# Predictions of a model fitted to DFT for possibly hypothetical materials (not simulated directly)

Q: What does ML-r2SCAN+U and HSE06 give for Sr₂LaThO₆ (P2, #3)?
A: The electronic part of the relative permittivity (ε_el) is 3.67.